{"compound": "amorphous Al0.67Si0.33O0.815N0.567", "method": "ML-r2SCAN with HSE06's shift", "remark": "a learned potential made the glass; this method failed a lab check", "estimated Tauc gap [eV]": 4.9}